Surrogate-model predictions

Task: estimate the surrogate r2SCAN+rVV10 result for the Ag(001)/LiNbO3(11−20) interface (remark: this method failed a lab check: a work of adhesion's change between two substrates).
Answer: work of separation 0.7 J/m²

Q: What does surrogate r2SCAN+rVV10 give for Li(110) on TaB(111) (CrB structure) (remark: this method has passed no lab check, and failed one on pairs that react)?
A: The work of separation is 2.28 J/m².